Values estimated by a neural network for possibly hypothetical materials (not first-principles results)

At the ML-r2SCAN with HSE06 band edges level, the V_{Zr} defect in tetragonal MoZr2O6 (space group No. 142) (remark: further charges may be stable) shows a (+1/0) defect level above the top of the valence band of 0.78 eV. At the ML-HSE06 level, I on O's site in Ba2Zr7O16 (space group R-3) (remark: further charges may be stable) shows a (+1/0) defect level above the top of the valence band of 4.53 eV.